According to ML-r2SCAN+U, Ca<sub>2</sub>NiPtO<sub>6</sub> [C2/m] has a spin polarisation of current of 99 %.